{"formula": "Cl4 Hg1 K1 Tl1", "sg": "P2₁/m", "xc": "ML-hybrid DFT (HSE06)", "predicted smallest valence-to-conduction band separation at the same k-point [eV]": 4.0}
{"formula": "Fr6AlSb3", "sg": "P21/m", "xc": "ML-r2SCAN+rVV10", "predicted smallest valence-to-conduction band separation at the same k-point [eV]": 0.8}
{"formula": "C5H6OS2", "sg": "P21/c", "xc": "ML-hybrid DFT (HSE06)", "predicted smallest valence-to-conduction band separation at the same k-point [eV]": 4.0}
{"formula": "Ca9YPN6", "sg": "Fm-3m", "xc": "ML-GW (G0W0@r2SCAN)", "predicted smallest valence-to-conduction band separation at the same k-point [eV]": 1.8}